Surrogate-model predictions

Crystal & Theory & Remark & Result \\
\hline
BeO (11$\bar{2}$0) (P6$_3$mc) with a RuO$_2$ (100) (P4$_2$/mnm) overlayer & surrogate r²SCAN+rVV10 & this method failed a lab check: work of separation & work of separation per unit area 0.4 J/m2 \\
NdNbO$_4$ (010) (C2/c) with a VNi$_3$ (101) (I4/mmm) overlayer & surrogate r²SCAN+rVV10 & this method failed a lab check: work of separation & work of separation per unit area 2.07 J/m2 \\
NbGe$_2$ (0001) (P6$_2$22) with a NbIr (101) (P4/mmm) overlayer & surrogate r²SCAN+rVV10 & - & work of separation per unit area 4.39 J/m2 \\
La(001) on TaSi2(10−11) (C40 structure) & surrogate r²SCAN+rVV10 & this method has passed no lab check, and failed one on pairs that react & interface separation energy 2.65 J/m2 \\
HfS$_2$ (0001) (P$\bar{3}$m1) with a SrPd$_2$ (111) (Fd$\bar{3}$m) overlayer & surrogate r²SCAN+rVV10 & this method failed a lab check: work of separation & work of separation per unit area 1.31 J/m2 \\
NbSb$_2$ (001) (C2/m) with a Ti$_2$GaC (0001) (P6$_3$/mmc) overlayer & surrogate r²SCAN+rVV10 & - & work of separation per unit area 3.84 J/m2 \\
Ho (10$\bar{1}$1) (P6$_3$/mmc) with a TiN (100) (Fm$\bar{3}$m) overlayer & surrogate r²SCAN+rVV10 & - & work of separation per unit area 2.21 J/m2 \\
BaPd (010) (Cmcm) with a Nb$_4$N$_5$ (100) (I4/m) overlayer & surrogate r²SCAN+rVV10 & - & work of separation per unit area 1.59 J/m2 \\
Ho (10$\bar{1}$1) (P6$_3$/mmc) with a TmMg (110) (Pm$\bar{3}$m) overlayer & surrogate r²SCAN+rVV10 & - & work of separation per unit area 2.1 J/m2 \\
CaMg$_2$Bi$_2$ (0001) (P$\bar{3}$m1) with a NiCl$_2$ (0001) (R$\bar{3}$m) overlayer & surrogate r²SCAN+rVV10 & - & work of separation per unit area 0.27 J/m2 \\
K$_2$Te (111) (Fm$\bar{3}$m) with a Co$_2$AlSi$_2$ (0001) (P$\bar{3}$m1) overlayer & surrogate r²SCAN+rVV10 & this method failed a lab check: work of separation & work of separation per unit area 0.46 J/m2 \\
I-4 ZnGa2Se4(001) on F-43m GaP(100) & surrogate r²SCAN+rVV10 & - & work of separation per unit area 1.59 J/m2 \\
TiSe (10$\bar{1}$0) (P6$_3$/mmc) with a WC (10$\bar{1}$1) (P$\bar{6}$m2) overlayer & surrogate r²SCAN+rVV10 & - & work of separation per unit area 2.71 J/m2 \\
PbWO$_4$ (001) with a TiAl (101) overlayer & surrogate r²SCAN+rVV10 & this method failed a lab check: a work of adhesion's change between two substrates & interface separation energy 1.77 J/m2 \\
NaInS$_2$ (10$\bar{1}$4) (R$\bar{3}$m) with a ScGe$_2$ (010) (Cmcm) overlayer & surrogate r²SCAN+rVV10 & this method failed a lab check: work of separation & work of separation per unit area 1.53 J/m2 \\
YPt$_3$ (111) (Pm$\bar{3}$m) with a ZrPtGe (101) (Pnma) overlayer & surrogate r²SCAN+rVV10 & - & work of separation per unit area 3.4 J/m2 \\
Cu$_3$TaSe$_4$ (100) (P$\bar{4}$3m) with a SrMnO$_3$ (100) (Pm$\bar{3}$m) overlayer & surrogate r²SCAN+rVV10 & - & work of separation per unit area 1.13 J/m2 \\
Li$_2$O (111) (Fm$\bar{3}$m) with a CoAl (110) (Pm$\bar{3}$m) overlayer & surrogate r²SCAN+rVV10 & this method failed a lab check: work of separation & work of separation per unit area 0.57 J/m2 \\
Fm-3m CdF2(111) on P3121 GaPO4(0001) & surrogate r²SCAN+rVV10 & - & work of separation per unit area 0.91 J/m2 \\
Pm-3m CoAl(110) on Pm-3m YZn(110) & surrogate r²SCAN+rVV10 & - & work of separation per unit area 3.06 J/m2 \\
Mg (10$\bar{1}$0) (P6$_3$/mmc) with a ThN (100) (Fm$\bar{3}$m) overlayer & surrogate r²SCAN+rVV10 & - & work of separation per unit area 1.32 J/m2 \\
Sr$_2$NI (0001) (R$\bar{3}$m) with a W (110) (Im$\bar{3}$m) overlayer & surrogate r²SCAN+rVV10 & this method failed a lab check: work of separation & work of separation per unit area 0.36 J/m2 \\
P6/mmm YB2(10-11) on Cmcm BaPd(010) & surrogate r²SCAN+rVV10 & - & work of separation per unit area 1.06 J/m2 \\
V$_2$C (010) (Pbcn) with a Cu (111) (Fm$\bar{3}$m) overlayer & surrogate r²SCAN+rVV10 & - & work of separation per unit area 3.64 J/m2 \\